Estimates from a network trained on simulations for materials that may not exist (not simulated directly)

Calculations on Hf2WTe2 (I4/mmm) with ML-r2SCAN+rVV10 yield a shear modulus of 37.5 GPa.